Estimates, from a fitted model

# ML-estimated coefficient of thermal conductivity [W m⁻¹ K⁻¹]; ML-estimated mean atomic volume [Å³]; ML-estimated Debye temperature Θ_D [kelvins]
SiPF, 8 18.06 356
Mg2SiSe4, 1.7 23.2 283
CsBa<sub>2</sub>P<sub>3</sub>Se<sub>10</sub> [Pbcn], 0.66 30.3 158
I<sub>4</sub>S, 0.8 39.7 101
Bi<sub>1.8</sub>In<sub>0.2</sub>Se<sub>3</sub>, 0.65 28.1 170
Nb<sub>3</sub>N<sub>5</sub>, 12 10.71 614
CrGeS<sub>3</sub> [R-3], 3.6 19.49 297
Cs<sub>3</sub>Zr<sub>6</sub>BeCl<sub>15</sub>, 1.0 26.7 217